Estimates, from a fitted model

Table. ML-estimated thermal conductivity [W/(m K)].
In0.9Ga0.1Cu0.88Ag0.1Te2: 2.31
Cd2 P1: 2.37
Hf0.8Ti0.2B2: 92
Si1 Te3 V1: 1.43
Er0.75Sc0.25SbTe: 8.7
YbCd2As2: 2.58
Cs4 Ir1 O4 [#12]: 0.88
As4 Ni1 Si3: 7.3
H2 O2 Sr1 [#164]: 8.5
NaPrO2: 3.08
GeMgP2 [I-42d]: 21.3
As4 Cd1 Cr2 S14: 1.64
Ba1 Cu8 Ga4: 32.6
Ca5 F18 Pb2: 1.52
CuCr0.1Sn1.9S4: 1.21
Ni2 Sb2 Yb1: 18.3
Cs3 Se4 V1: 0.61
Rb2Pb3Br8: 0.322
Mg0.6Ca0.4H4SO6: 1.41
Li0.294Cu0.006NbS2: 2.36
ZnAs0.98Sb0.02 [#61]: 2.00
Ba0.88Eu0.12TiO3: 2.90
Tm0.06Yb0.94Te: 1.69
Ga3 Ni1 Ti5: 8.5
NaRb2LaBr6: 0.57
MoWSe3.88S0.12: 20.6
Ag5 Rb1 Te3: 0.193
Sn1 V1 Zr1: 7.1
CaSiNiO4: 4.03
HfCoP0.95Ge0.05 [#216]: 6.2
As1 In3 Se3: 1.50
S0.8O0.2: 2.38